{"formula": "Sc4SiIn3", "sg": "P4/mmm", "xc": "ML-r²SCAN", "elastic stiffness constant C12 [GPa]": 52}
{"formula": "SrGe2O5", "sg": "Pnma", "xc": "ML-r2SCAN+U and HSE06", "elastic stiffness constant C12 [GPa]": 59}
{"formula": "C14Li16CuN8S10", "sg": "P-1", "xc": "ML-r2SCAN+rVV10", "elastic stiffness constant C12 [GPa]": 20}
{"formula": "MnIrSb", "sg": "F-43m", "xc": "ML-r²SCAN", "elastic stiffness constant C12 [GPa]": 106}
{"formula": "MgCdO2", "sg": "Pna21", "xc": "ML-r²SCAN", "elastic stiffness constant C12 [GPa]": 104}
{"formula": "LaNiBi2", "sg": "Cmcm", "xc": "ML-r²SCAN", "elastic stiffness constant C12 [GPa]": 49}
{"formula": "Zr3Mn2Cr12Fe4", "sg": "I4/m", "xc": "ML-r²SCAN", "elastic stiffness constant C12 [GPa]": 40}
{"formula": "Ni3Zn2In", "sg": "P4/mmm", "xc": "ML-r²SCAN", "elastic stiffness constant C12 [GPa]": 147}
{"formula": "Ba5Hf3Ni3Pb2O16", "sg": "Imma", "xc": "ML-r²SCAN", "elastic stiffness constant C12 [GPa]": 78}
{"formula": "HgH4MoO6", "sg": "Pna21", "xc": "ML-r2SCAN+rVV10", "elastic stiffness constant C12 [GPa]": 25}
{"formula": "PrNiGe2", "sg": "Cmcm", "xc": "ML-r²SCAN", "elastic stiffness constant C12 [GPa]": 68}
{"formula": "Cu4WO5", "sg": "Cmc21", "xc": "ML-r²SCAN", "elastic stiffness constant C12 [GPa]": 40}
{"formula": "InGa4As5", "sg": "P21", "xc": "ML-r2SCAN+rVV10", "elastic stiffness constant C12 [GPa]": 43}
{"formula": "BiSmO3", "sg": "R-3", "xc": "ML-r²SCAN", "elastic stiffness constant C12 [GPa]": 81}
{"formula": "HfSb2", "sg": "Pnma", "xc": "ML-r²SCAN", "elastic stiffness constant C12 [GPa]": 58}
{"formula": "Sr2InIrSn4", "sg": "Amm2", "xc": "ML-r²SCAN", "elastic stiffness constant C12 [GPa]": 43}
{"formula": "FrYW2O8", "sg": "P-1", "xc": "ML-r²SCAN", "elastic stiffness constant C12 [GPa]": 34}
{"formula": "Ta5Mo", "sg": "C2/m", "xc": "ML-r²SCAN", "elastic stiffness constant C12 [GPa]": 167}
{"formula": "KTaF6", "sg": "P42/mcm", "xc": "ML-r²SCAN", "elastic stiffness constant C12 [GPa]": 19}
{"formula": "SrHfTe3", "sg": "C2/m", "xc": "ML-r2SCAN+rVV10", "elastic stiffness constant C12 [GPa]": 17}
{"formula": "CaRhRuGe2", "sg": "I-4m2", "xc": "ML-r²SCAN", "elastic stiffness constant C12 [GPa]": 89}
{"formula": "Ho2Co2Ga", "sg": "Immm", "xc": "ML-r²SCAN", "elastic stiffness constant C12 [GPa]": 75}
{"formula": "Ca2RhCu3Si4", "sg": "P-4m2", "xc": "ML-r²SCAN", "elastic stiffness constant C12 [GPa]": 55}
{"formula": "La4Al2O", "sg": "I4/mmm", "xc": "ML-r²SCAN", "elastic stiffness constant C12 [GPa]": 36}
{"formula": "RhCu2Au", "sg": "P4/mmm", "xc": "ML-r²SCAN", "elastic stiffness constant C12 [GPa]": 155}
{"formula": "Zr6GaSe3O2", "sg": "P-31m", "xc": "ML-r²SCAN", "elastic stiffness constant C12 [GPa]": 88}
{"formula": "MgHf12PbGe4C6", "sg": "P-6", "xc": "ML-r²SCAN", "elastic stiffness constant C12 [GPa]": 83}
{"formula": "Ca3Bi2O6", "sg": "P-1", "xc": "ML-r²SCAN", "elastic stiffness constant C12 [GPa]": 33}
{"formula": "MnNi2FeO6", "sg": "R3", "xc": "ML-r2SCAN+U and HSE06", "elastic stiffness constant C12 [GPa]": 161}
{"formula": "MgIr6Al5", "sg": "Immm", "xc": "ML-r²SCAN", "elastic stiffness constant C12 [GPa]": 143}
{"formula": "Zn2SnGeN4", "sg": "Pc", "xc": "ML-r²SCAN", "elastic stiffness constant C12 [GPa]": 118}
{"formula": "GaSbO4", "sg": "I41md", "xc": "ML-r²SCAN", "elastic stiffness constant C12 [GPa]": 25}